Machine-learning estimates, not calculations

ML-estimated HSE06 run on 4H-SiC, Pd occupying one C site adjacent to an extra Mn atom between lattice sites (remark: shallow levels aren't counted) finished: 0/-1 thermodynamic level (from VBM) = 2.38 eV